Estimates, from a fitted model

For each compound: ML-estimated bandgap [electron volts]; ML-estimated enthalpy of formation [eV/atom]; ML-estimated high-frequency dielectric constant; ML-estimated average volume per atom [Å³]; ML-estimated thermal conductivity [W/mK]
CuAl0.15Ga0.85Te2 | 1.4, -0.38, 9.3, 27.0, 4.28
InSiS3 | 2.4, -0.77, 6.5, 22.2, 1.61
Br6Cs3FeO12 | 2.4, -0.68, 3.50, 20.1, 1.06
Ca0.03Ga1.97O3 | 5.0, -2.3, 3.59, 10.42, 9.7
CuHgGdS3 | 2.0, -1.1, 7.7, 21.2, 0.75
BaZn0.6Co0.4O3 | 1.4, -2.0, 5.3, 13.64, 1.71
Ag3BiS3 | 1.6, -0.21, 9.1, 22.1, 0.284
InI0.1Au1.9Se4Br (#12) | 1.2, -0.28, 9.0, 26.2, 0.83